Task: estimate the ML-r2SCAN+rVV10 result for AlNa3P2(211) (space group Ibam).
Answer: surface energy γ 0.6 J m⁻²

Task: estimate the ML-r2SCAN+rVV10 with HSE06 band edges result for a ZrN(100) contact to 1L-PdS2 (remark: this method failed a lab check).
Answer: Schottky barrier height for electrons 0.9 eV

Q: What does ML-DFT-r2SCAN give for a neutral S vacancy in AlAgLa2S5 (space group Cmc21) (under sulfur-rich conditions)?
A: The formation enthalpy is 2.4 eV.

Q: What does ML-DFT-HSE06 give for a Hg interstitial in mercuric oxide (HgO) (space group P4/nmm) (remark: further charges may be stable)?
A: The ε(+1/0) − E_v is 1.0 eV.